Compound; Theory; Remark; Conduction band offset (second layer relative to the first layer) [eV]
SiGe (Ge content 87.5%)/GeSn (Sn content 3.125%) heterojunction on a (001) Si0.25Ge0.75 substrate; ML-HSE06 + SOC; this method failed a lab check; -0.07